Output of a DFT surrogate for known or invented materials (not first-principles results):

Formula & Symmetry & Method & Predicted onset above band gap [eV] \\
\hline
Ba(PH3)2Se2 & P-1 & ML-r2SCAN+rVV10 shifted to the HSE06 gap & 0.30 \\
ordered KCa0.5Sr0.5F3 & R3m & ML-r2SCAN shifted to the HSE06 gap & 0.10 \\
Ca2CoFeO5 & Ima2 & ML-r2SCAN shifted to the HSE06 gap & 0.26 \\
TlVSeS3 & F-43m & ML-r2SCAN+rVV10 shifted to the HSE06 gap & 0.10 \\
ScSbO4 & Pnna & ML-r2SCAN shifted to the HSE06 gap & 0.31 \\
C8H2Zn2N12O & C2/c & ML-r2SCAN+rVV10 shifted to the HSE06 gap & 0.06 \\
Ce(GaBr4)3 & Fm-3c & ML-r2SCAN shifted to the HSE06 gap & 1.42 \\
Fe2CoCr3S8 & R-3m & ML-r2SCAN shifted to the HSE06 gap & 0.22 \\
C13H13Cl3P2O2 & P-1 & ML-r2SCAN+rVV10 shifted to the HSE06 gap & 0.06 \\
ordered K0.75NaLi0.25IrI6 & R3 & ML-r2SCAN shifted to the HSE06 gap & 0.07 \\
Ba2MgTe3PSe & Cm & ML-r2SCAN+rVV10 shifted to the HSE06 gap & 0.51 \\
LuCuTc2C4O15 & R3m & ML-r2SCAN+U+rVV10 shifted to the HSE06 gap & 0.01 \\